# Properties predicted by machine learning for materials that may not exist (not calculations)

| formula | space group | case | method | remark | result |
|---|---|---|---|---|---|
| largely disordered Al on amorphous SiO2 | - | - | ML-r²SCAN | a learned potential made the glass | unrelaxed work of separation 0.96 J/m² |
| RuO | Pm3̄m, cubic | - | ML-r²SCAN | - | mean linear thermal expansion at 300 K 6.6 ppm/K |
| amorphous As₂₇Ba₃₄Sb₁₂Se₂₇ | - | - | ML-r²SCAN | a learned potential made the glass | static dielectric constant 19.1 |
| (110) AuCu₃Zn₇Ti₂ surface | C2, monoclinic | - | ML-r²SCAN | - | surface energy 1.46 J/m² |
| YIn(BO3)2 | R-3 | (0001) surface, from the bulk band edges | ML-r²SCAN | - | ionization energy 6.57 eV |
| TaCu2Bi4AsO12 | R3m | - | ML-r2SCAN, quasi-harmonic to first order | - | mean linear thermal expansion at 300 K by r2SCAN 7.8 10⁻⁶/K |
| Mg3BN3 | P63/mmc | Mg vacancy | ML-r2SCAN with HSE06 band edges | further charges may be stable | transition level above valence band (0/-1) 0.90 eV |
| Si₂O₉P₂ | P1, triclinic | - | ML-G0W0@HSE06 with spin-orbit coupling | - | predicted band gap 10.14 eV |